These calculated values have been blurred a little, so none is exact.

For the band offset shift (GaP − Si) for magnesium occupying the silicon site at the interface of GaP grown on (001)-oriented silicon (1.69×10¹⁴ cm⁻²), the approximate HSE06 value is about 0.49 eV.
The entry for C substituting for Ge or Si at the interface of Ge grown on Si0.25Ge0.75(001) (1.59×10¹⁴ cm⁻²) (remark: the alloy is an ordered stand-in) records the approximate r2SCAN band offset shift (Ge − Si0.25Ge0.75) as about -0.04 eV.
Our approximate HSE06 estimate of the band offset shift (Al0.25Ga0.75N − GaN) for the B-for-Al or B-for-Ga substitution at the heterointerface of Al0.25Ga0.75N on (0001)-oriented GaN (2.85×10¹⁴ cm⁻²) is about 0.0 eV.
Property: band offset shift (Al0.25Ga0.75N − GaN); system: Sc in place of Al or Ga at the interface of Al0.25Ga0.75N on GaN(0001) (2.85×10¹⁴ per cm²); approximate r2SCAN value: about -0.01 eV.
For the Fe-for-Al or Fe-for-Ga substitution at the heterointerface of Al0.25Ga0.75N on (0001)-oriented GaN (2.85×10¹⁴ cm⁻²), we find the approximate HSE06 band offset shift (Al0.25Ga0.75N − GaN) to be -0.01 eV.
The approximate HSE06 band offset shift (In0.5Al0.5As − InP) for the Sb-for-As or Sb-for-P substitution at the heterointerface of In0.5Al0.5As on (001)-oriented InP (1.43×10¹⁴ cm⁻²) is about 0.0 eV.
If you need the band offset shift (In0.25Ga0.75N − GaN) for the Sc-for-Ga or Sc-for-In substitution at the heterointerface of In0.25Ga0.75N on (0001)-oriented GaN (0.95×10¹⁴ cm⁻²) (remark: a nearly equal site gives another shift), approximate r2SCAN gives about 0.04 eV.
Modelling Sn replacing Ge or Si at the interface between Ge and the Si(111) substrate (0.65×10¹⁴ cm⁻²) with approximate r2SCAN, one finds that the band alignment shift δ(E_Ge − E_Si) is about 0.0 eV.
System: Fe in place of Al, Ga or In at the interface of In0.5Al0.5P on In0.5Ga0.5P(001) (1.55×10¹⁴ per cm²); functional: approximate r2SCAN; band offset shift (In0.5Al0.5P − In0.5Ga0.5P): about -0.01 eV.
For the N-on-As substitutional defect at the interface of In0.5Al0.5As on (001)-oriented In0.5Ga0.5As (1.44×10¹⁴ cm⁻²), the approximate HSE06 band offset shift (In0.5Al0.5As − In0.5Ga0.5As) is 0.01 eV.
For reference, the approximate HSE06 band offset shift (Ge − Si0.25Ge0.75) for Sn substituting for Ge or Si at the interface of Ge grown on Si0.25Ge0.75(001) (1.59×10¹⁴ cm⁻²) (remark: the alloy is an ordered stand-in) is about 0.02 eV.
The approximate r2SCAN number for the band offset shift (In0.5Al0.5As − In0.5Ga0.5As) of the P-on-As substitutional defect at the interface of In0.5Al0.5As on (001)-oriented In0.5Ga0.5As (1.44×10¹⁴ cm⁻²) is 0.0 eV.
At the approximate HSE06 level, the band offset shift (Ge − Si0.25Ge0.75) for O as an interstitial at the interface of Ge on Si0.25Ge0.75(001) (1.59×10¹⁴ per cm²) (remark: the alloy is an ordered stand-in) is about -0.1 eV.
With exchange and correlation described by approximate HSE06, the band offset shift (GaAs − Ge) for Si in place of Ge at the interface of GaAs on Ge(110) (1.46×10¹⁴ per cm²) is about 0.0 eV.
